Estimates, from a fitted model

For each compound: ML-estimated longitudinal sound speed [km/s]; ML-estimated Debye θ [kelvins]
MnSi2 (manganese disilicide): 8.0 730
Sb3Se4: 2.81 180
RbGaTe2: 2.53 150
Gd1.5Yb0.5GaCu2: 3.56 210
Co4Sb10.82Sn1.18: 4.72 300
Eu0.75Ba0.25: 2.12 110
La2Pt2O7: 5.3 390
YZnSeO: 4.63 290
MnCu3: 4.80 340
RbGeN: 4.21 270
Ba0.92Ni4Sb9.91Sn2.09: 4.18 250
Ca2.99Mg0.01Al0.03Fe1.97Si3O12: 8.5 730
AgDySe2: 3.49 200
KB3H18O5: 4.07 330
Er2NiO4: 5.6 380
LuGeTe3: 2.72 160
K6RbRe3I19: 2.10 110
B2Te3: 2.97 190
Sn(SO4)2: 4.61 360
Mg2Si0.79Ge0.006Sn0.194Sb0.01: 6.9 510
OsSiTe3: 3.26 200
AuI3: 1.92 100
ZnSNi2Sb2: 4.67 300
Ag2Se0.9S0.1: 3.03 150
BaEr2Zn10Co2Pt2: 4.00 260
Zr0.98Ho0.02: 4.60 280
Cu2Zr: 4.85 310
Yb5Rh2In4: 3.38 190
Rb2NaI3: 2.35 120
Na2SiP2 (Ibam): 5.0 330
Sr3Al2As4: 4.49 270